Estimates, from a fitted model

compound | ML-estimated bulk modulus [GPa]
CeY3Te6 = 48.3
orthorhombic CoNaO$_{3}$ [Pnma] = 55
Hg$_{3}$S = 28.7
MgGdC = 76
cubic YZn$_{0.4}$H$_{0.6}$ [Pm$\bar{3}$m] = 66
Co$_{0.9}$Ni$_{0.1}$ = 182
CaTi(GeO$_{3}$)$_{3}$ = 115
Ca1.8Ba0.2C3 = 71
Co17S18 = 110
Gd6Fe2CuO13 = 147
Tb$_{2}$IrC$_{2}$ = 144
Mg$_{0.48}$Fe$_{0.52}$O = 153
SrDyGePO$_{7}$ = 107
SrBi$_{2}$O$_{4}$ = 26.5
cubic Al$_{0.8}$Ni$_{6.32}$B$_{0.0176}$W$_{0.8624}$ [Pm$\bar{3}$m] = 212
GdPt3B0.105Ge0.245 = 186